{"formula": "NbAs(101) on a La2O2Te(103) substrate", "xc": "ML-r²SCAN+rVV10", "remark": "this method failed a lab check", "work of separation [J/m²]": 1.22}
{"formula": "BaY2S4(100) surface", "sg": "Pnma, #62", "xc": "ML-r2SCAN meta-GGA", "ionization potential [eV]": 4.62}
{"formula": "Pb(111)/1L-antimonene junction", "xc": "ML-r²SCAN+rVV10 with HSE06 band edges", "remark": "this method failed a lab check", "electron barrier [eV]": 0.64}
{"formula": "K4CaZn3F12", "sg": "Im-3m, #229", "case": "neutral F vacancy, F-rich", "xc": "ML-r2SCAN meta-GGA", "formation energy [eV]": 5.81}
{"formula": "non-crystalline Ge28As5Se67", "xc": "ML-r²SCAN+rVV10", "remark": "a learned potential made the glass", "Young's modulus [GPa]": 14.5}
{"formula": "Ir2ZrGe", "sg": "Fm-3m", "case": "(110) surface", "xc": "an ML model of the study of adsorption in HSE06+D4 (starting from r²SCAN's structures)", "adsorption energy of OH by HSE06+D4 [eV]": -1.04}
{"formula": "In0.1875Al0.5Ga0.3125P/AlAs heterojunction, pseudomorphic on GaAs(001)", "xc": "ML-HSE06 + spin-orbit coupling", "remark": "this method failed a lab check", "electron barrier from the first layer into the second [eV]": 0.12}
{"formula": "non-crystalline 76Ga2O3·24Y2O3", "xc": "an ML model of a learned potential", "density [g/cm³]": 4.50}
{"formula": "La12Y8Si5As10", "sg": "I-42d, #122", "xc": "ML-r²SCAN+rVV10", "plasma frequency [eV]": 1.70}
{"formula": "Ru(0001) on a Ga2O3(010) (β-gallia structure) substrate", "xc": "ML-r²SCAN+rVV10 with HSE06 band edges", "electron barrier [eV]": 1.14}
{"formula": "BiAl0.75Sc0.25O3/KNbO3 heterojunction, pseudomorphic on KTa0.5Nb0.5O3(001)", "xc": "an ML model of a dielectric-dependent hybrid + spin-orbit coupling", "remark": "this method failed a lab check", "electron barrier from the first layer into the second [eV]": -0.55}
{"formula": "MgO(100) covered by ThN(100)", "xc": "ML-r²SCAN+rVV10 with HSE06 band edges", "remark": "this method failed a lab check", "electron barrier [eV]": 1.97}